formula; theory; remark; hole barrier from the first layer into the second [eV]
β-(AlxGa1−x)2O3 (x = 0.25)/β-AlxIn1−xGaO3 (x = 0.5) heterojunction on a (−201) β-Al1.5In0.5O3 substrate; an ML model of a dielectric-dependent hybrid + SOC; this method failed a lab check; -0.41
β-Al0.25Ga1.75O3/β-Al1.25In0.25Ga0.5O3 on β-Al0.5Ga1.5O3(010); an ML model of a dielectric-dependent hybrid + SOC; this method failed a lab check; 0.17